Estimated by a model fitted to DFT

estimated r2SCAN+rVV10 predicts that Fddd TiSi2(010) on Im-3m V(110) has a work per unit area to separate the interface into two free surfaces of 4.55 J m-2. estimated r2SCAN+rVV10 gives an YCu₅(11-21)/TaGe₂(0001) stack a work per unit area to separate the interface into two free surfaces of 3.02 J m-2. estimated r2SCAN+rVV10 predicts that a Zr₂Si(101)/PrHg(100) stack has a work per unit area to separate the interface into two free surfaces of 2.56 J m-2. estimated r2SCAN+rVV10 predicts that a CaF₂(110)/Ba₂SnO₄(001) stack has a work per unit area to separate the interface into two free surfaces of 0.53 J m-2.